Rough figures, taken from calculations and perturbed at random.

The value we adopt for the approximate r2SCAN with hybrid band edges conduction-band offset ΔEc (Al0.6Sc0.4O1.29N0.14 relative to GaN) of amorphous Al0.6Sc0.4O1.29N0.14 on GaN (remark: a learned potential made the glass; this method failed a lab check: barrier for electrons) is about 2.29 eV.
According to approximate r2SCAN+rVV10 with HSE06 band edges, the p-type barrier height for Zr5Si3(0001) (P63/mcm) deposited on Ge(111) (Fd-3m) (remark: this method failed a lab check: a barrier's change between two metals on one substrate) equals 0.6 eV.
Next is Sc_Al or Sc_Ga at the AlAs/GaAs(001) interface (0.78×10¹⁴ cm⁻²), where approximate DFT-r2SCAN puts the change in band lineup (AlAs minus GaAs) at about 0.02 eV.
Applied to the (S_Ge–B_Ge) defect complex in Ge, approximate DFT-r2SCAN gives the pairing energy (B_Ge′ + S_Ge^{•} -> (B_Ge-S_Ge)^{×}, energy released on pairing) as 0.3 eV.
Approximate DFT-r2SCAN lowest total energy found for defects 3.74 Å apart minus that of the nearest pair in the -1 charge state for the (Sr_Hf–F_O) defect complex in ZrHfO4 (Pc, no. 7, chemically ordered alloy): 0.56 eV.
For a system consisting of the (H_i–V_C) defect complex in 4H-SiC (P63mc, no. 186), the approximate DFT-HSE06 pairing energy (neutral defects, energy released on pairing) is 3.04 eV.
For La_i diffusion in wurtzite BeO (P63mc, no. 186, q = +3), the approximate DFT-HSE06 ΔEm for 3D migration is about 3.22 eV.
Using approximate DFT-r2SCAN, we find that the ΔE_seg (deepest site) for Hg in Cu at 650 K is -0.83 eV.
The table lists the approximate DFT-r2SCAN transition level ε(0/-1) measured from the VBM for the (Si_Hf–F_O) defect complex in hafnon (HfSiO4) as 4.34 eV.
For the (Y_Al–C_O) defect complex in sapphire (Al2O3), the pairing energy (C_O′ + Y_Al^{×} -> (C_O-Y_Al)′, energy released on pairing) at the approximate PBE0 level of theory is 0.2 eV.
In the approximate r2SCAN+rVV10 with HSE06 band edges description of Ag(111) bonded to ZrO2(210) (polar orthorhombic hafnia type), the n-type barrier height is 2.21 eV.
The predicted transition level ε(+3/+1) measured from the VBM for the (Ti_Hf–N_O) defect complex in ZrHfO4 (Pc, no. 7, chemically ordered alloy), using approximate PBE0, is about 2.80 eV.
What does approximate DFT-r2SCAN give for the upper bound on the migration barrier in the (0 0 1) plane of Br migration by the interstitial mechanism in InGaZnO4 (P2/m, ordered crystalline, charge -1) (remark: r2SCAN's barrier changed by -0.40 eV from the smaller supercell to the larger, so it may not be converged in the cell's size; In r2SCAN another form that isn't compact lies up to 0.2 eV below the one that the barrier counts from)? 1.23 eV.
